Estimates, from a fitted model

Each compound, then its ML-estimated low-frequency dielectric constant
K3Bi(BO3)2 | 10
CO4S (space group I41/amd) | 5.1
GaTiTa7O21 | 43
Mn0.8Fe0.2O | 19
Bi2Pb3As4O16 | 32
ZnBaSe2O6 | 9
Rb3Sb2H9 | 7.3
Ag3SrC3SeO9 | 10
MoAg2OSe3 | 9
EuCo0.6Fe0.4O3 | 22
HgCuSi2O6 | 6.7
Tb2CuB4O10 | 10
TiSr2CO6 | 54
ReNbBiLiO8 | 48
In3YBa4I4O20 | 12
CsTaSi2.34Ge0.66O9 | 9
EuIO4 | 12
BiSeCl (bismuth selenochloride) | 37
KYW3O8 | 15
Ba3Ge6O9N4 | 10
ZnAlSiO5H | 7.5
Ba5Sb2Nb2O15 | 24
NbLuBa2O6 | 38
Ni2CsAsO5 | 7.5
As1.54Sb0.46O3 | 10
FeMnRbF6 | 7.7
NaI3 (space group Pnma) | 7.2
Ba2Mg0.8Zn0.2WO6 | 19
V2Pd2O7 | 8
Ti0.25Zr0.25Hf0.25Pb0.02Sn0.23O2 | 29
Bi0.62Y0.38VO4 | 28
TaPrBa2S6 | 38